Estimates, from a fitted model

For each compound: ML-estimated lattice thermal conductivity [W/(m K)]; ML-estimated linear thermal expansion coefficient [10⁻⁶/K]
LiSbS3, 1.90 19.9
Ce0.91Fe3.2Ru0.8Sb11.97, 1.50 12.4
Sr0.376Eu0.564Fe4Sb12.08, 1.48 13.7
Ag3SiP7, 1.71 9.7
Eu2ZnAs2, 0.97 14.9
Co2AgTe2, 1.90 15.5
HgSb2Se, 0.71 18.3
RbAsCd, 1.68 23.3
HoSi2Pd, 5.0 11.6
Al0.64Cu0.0946Fe0.8514Si0.414, 5.7 11.9
Nb0.85Co0.96Rh0.04Sb, 4.07 9.3
Sr2MgSb2, 1.35 15.1
Yb2ZnAs2, 1.71 14.4
K2CuAs, 1.15 35.9
CuIn0.84Al0.16Te2, 3.67 9.2
CuIn0.5Al0.5Te2, 4.28 9.0
V3Ge4, 4.80 12.1
Cu2MgSnTe4, 2.79 8.4
FeHo2Se, 4.30 12.8
NdCo1.6758Ni0.0342As2, 4.64 15.4
HgSnAs2, 1.54 5.1
Sr0.188Eu0.752Fe4Sb12.08, 1.53 13.5
Pb0.83Ba0.17S, 0.96 19.7
Ta0.81Co0.2Rh0.8Sb, 2.64 8.2